According to ML-DFT-r2SCAN, Ba3AsRu2O9 (space group C2/c) has a formation energy of -2.1 eV per atom.
At the ML-DFT-r2SCAN level, Y6TiC7 (space group C2/m) shows an intrinsic resistivity at 300 K of 98 μΩ·cm.
At the ML-r2SCAN+rVV10 level, TeO3(01-12)/AgInO2(11-20) (remark: this method failed a lab check) shows a work of separation W_sep of 1.5 J/m^2.
According to ML-DFT-r2SCAN, RaGaH5 (space group P21) has an electron band mass of 0.7 mₑ.